Surrogate-model predictions

crystal, functional, remark, result
Li2CO3(001)/Tl(0001) interface, ML-predicted r2SCAN+rVV10, this method failed a lab check: a work of adhesion's change between two substrates, work of separation (WoS) 0.4 J/m²
Ta2C(0001)/TiGa3(001) junction, ML-predicted r2SCAN+rVV10, -, work of interfacial separation 4.6 J/m²
Im-3m Cr(100) on Fm-3m CrN(100), ML-predicted r2SCAN+rVV10, this method failed a lab check: work of separation, work of interfacial separation 3.2 J/m²
ScPt3(110)/LaSn3(110) junction, ML-predicted r2SCAN+rVV10, -, work of interfacial separation 3.5 J/m²
I4/mmm ZrAl3(001) on Im-3m V(100), ML-predicted r2SCAN+rVV10, -, work of interfacial separation 3.7 J/m²
YPt2(111)/Ge(100) junction, ML-predicted r2SCAN+rVV10, this method failed a lab check: work of separation, work of interfacial separation 2.7 J/m²
I4/mmm TiGa3(112) on P21/c NdS2(100), ML-predicted r2SCAN+rVV10, this method failed a lab check: work of separation, work of interfacial separation 1.1 J/m²
Fe4N(100)/TiAlN2(110) [rock salt (100)] junction, ML-predicted r2SCAN+rVV10, -, work of interfacial separation 3.2 J/m²
LiYF4(101)/CuAu(101) interface, ML-predicted r2SCAN+rVV10, this method failed a lab check: a work of adhesion's change between two substrates, work of separation (WoS) 0.5 J/m²
Pm-3m AuZn(100) on F-43m TmNiSb(100), ML-predicted r2SCAN+rVV10, this method failed a lab check: work of separation, work of interfacial separation 2.4 J/m²
Ti6Ge5(110)/Mg(10-10) junction, ML-predicted r2SCAN+rVV10, -, work of interfacial separation 2 J/m²
Pm-3m HoRh(111) on P213 ZrOS(100), ML-predicted r2SCAN+rVV10, this method failed a lab check: work of separation, work of interfacial separation 2.7 J/m²
Pm-3m YPt3(100) on I4/mcm SrS2(112), ML-predicted r2SCAN+rVV10, this method failed a lab check: work of separation, work of interfacial separation 1.8 J/m²
P-6m2 WC(11-20) on P42/mnm MoO2(001), ML-predicted r2SCAN+rVV10, -, work of interfacial separation 3.7 J/m²
trigonal SiO2(10-10)/GaPO4(0001) junction, ML-predicted r2SCAN+rVV10, -, work of interfacial separation 2.4 J/m²
K(111)/CuAu(101) junction, ML-predicted r2SCAN+rVV10, -, work of interfacial separation 1.3 J/m²
OsB2(110)/W(110) interface, ML-predicted r2SCAN+rVV10, "this method has passed no lab check, and failed one on pairs that react", work of separation (WoS) 5.2 J/m²
t-HfO2(101)/La2O2Se(0001) junction, ML-predicted r2SCAN+rVV10, -, work of interfacial separation 1.6 J/m²
InTe(100)/Al(111) junction, ML-predicted r2SCAN+rVV10, -, work of interfacial separation 0.8 J/m²
Ru(0001)/ZrS(001) junction, ML-predicted r2SCAN+rVV10, -, work of interfacial separation 2.4 J/m²
Cu2CdSiTe4(001)/SrTiN2(001) junction, ML-predicted r2SCAN+rVV10, -, work of interfacial separation 0.7 J/m²
Nb2Se(001)/HfC(100) junction, ML-predicted r2SCAN+rVV10, -, work of interfacial separation 1.7 J/m²
Ti-terminated Ti5Si3(0001)/Au(001) interface, ML-predicted r2SCAN+rVV10, "this method has passed no lab check, and failed one on pairs that react", work of separation (WoS) 3.7 J/m²
Im-3m W(111) on P42/nmc Nb4O5(201), ML-predicted r2SCAN+rVV10, -, work of interfacial separation 2.8 J/m²